ML-r²SCAN with hybrid band edges predicts that Ta0.7Mg0.3O2.05 in contact with InAs (remark: a learned potential made the glass; this method failed a lab check) has an electron barrier of 2.97 eV.

ML-r²SCAN with hybrid band edges gives Al0.7Nb0.3O1.8 in contact with InSb (remark: a learned potential made the glass; this method failed a lab check) an electron barrier of 2.57 eV.

ML-r²SCAN with hybrid band edges predicts that Zr0.8Sm0.2O1.38N0.35 in contact with Si (remark: a learned potential made the glass; this method failed a lab check; 4f levels left out) has an electron barrier of 0.96 eV.

ML-r²SCAN with hybrid band edges predicts that Sr0.5Ta0.5O1.07N0.46 in contact with ML WSe2 (remark: a learned potential made the glass; this method failed a lab check) has an electron barrier of 2.14 eV.

ML-r²SCAN with hybrid band edges predicts that Ni0.6Ti0.4O1.4 in contact with GaN (remark: a learned potential made the glass; this method failed a lab check) has an electron barrier of 1.01 eV.

ML-r²SCAN with hybrid band edges predicts that Zr0.8Hf0.2O1.45N0.36 in contact with 3C-SiC (remark: a learned potential made the glass; this method failed a lab check) has an electron barrier of 1.51 eV.

ML-r²SCAN with hybrid band edges gives LuTaO4 in contact with 4H-SiC (remark: a learned potential made the glass; this method failed a lab check) an electron barrier of 0.37 eV.

ML-r²SCAN with hybrid band edges predicts that Hf0.7La0.3O1.35N0.34 in contact with InP (remark: a learned potential made the glass; this method failed a lab check) has an electron barrier of 2.24 eV.